| Compound | Functional | Remark | n-type Schottky barrier [eV] |
|---|---|---|---|
| WIr on InP(001) | ML-r2SCAN with HSE06 band edges | this method failed a lab check | 0.41 |